Estimated by a model fitted to DFT

{"formula": "Cu₂CdSnTe₄ (001) (I4̄2m)/cesium fluoride (100) (Fm3̄m)", "xc": "ML-r²SCAN+rVV10", "work of separation [J/m²]": 0.33}